formula  space group  case  theory  remark  result
rhombohedral BiInSc$_{3}$Y$_{3}$O$_{12}$  R3c  -  ML-r²SCAN  -  bulk modulus 153 GPa
monoclinic SbCr$_{2}$O$_{3}$F$_{3}$ (100) surface  P2$_{1}$/c  -  ML-r2SCAN+rVV10  -  surface energy 0.6 J/m²
PbHfO$_{3}$/SrZr$_{0.75}$Hf$_{0.25}$O$_{3}$ heterojunction, coherently strained to (001)-oriented AgTaO$_{3}$  -  -  an ML model of a dielectric-dependent hybrid + SOC  this method failed a lab check  electron barrier from the first layer into the second 1.5 eV
TiS$_{2}$/BiOCl monolayer contact  -  -  ML-r2SCAN+rVV10 with HSE06 band edges  this method failed a lab check  electron barrier 1.3 eV
tetragonal Ni$_{2}$ScGe$_{2}$  I4/mmm  -  ML-r²SCAN  -  plasma frequency 4.8 eV
ScPt$_{3}$/GaSb(100) stack  -  -  ML-r²SCAN  -  interface energy 0.5 J/m²
NaCaIrH6  F-43m  (110) surface  ML-r2SCAN+rVV10  -  surface energy 0.8 J/m²
monoclinic AlNbP$_{2}$O$_{12}$S  Cc  -  ML-r²SCAN  without LO-TO splitting  highest zone-center phonon frequency 1343 cm⁻¹